Estimates, from a fitted model

Columns: ML-estimated Debye temperature [kelvin]; ML-estimated fusion temperature [kelvin]; ML-estimated total thermal conductivity [W/(m K)]
Pmma Tm3O8 is 382 1600 2.38
IrSe is 232 1600 19.1
CaAs2Pt2 is 210 1400 20.4
Ru2LiAs2 is 318 1400 11.3
Zn0.8NiSn1.2 is 302 1000 57
Cu4Gd3Ge6 is 314 1300 15.4
Im-3 TmRu4Sb12 is 263 1400 2.19
MoNbMnTaZr is 299 1900 18.5